Machine-learning estimates, not calculations

Calculations on a defect pair of vanadium substituting for Si and Na in an interstitial position in 4H-carborundum with ML-predicted HSE yield an association energy (positive = bound) for (vanadium_Si-Na_i)^{2+} from vanadium_Si^{+} + Na_i^{+} of -0.05 eV.
With surrogate HSE, we obtain for the Ca_Hf-Mg_Hf complex in ferroelectric orthorhombic hafnium(IV) oxide (remark: shallow levels aren't counted) an E(2-/4-) - E_VBM of 1.89 eV.
With ML-predicted HSE, we obtain for the Vac_Si-Be_i complex in diamond cubic elemental silicon an association energy (positive = bound) for (Vac_Si-Be_i)^{+} from Vac_Si^{0} + Be_i^{+} of 2.18 eV.
With estimated HSE, we obtain for interstitial Co next to interstitial Cu in C in Fd-3m an association energy (positive = bound) for Fermi level in the middle of the gap of 0.21 eV.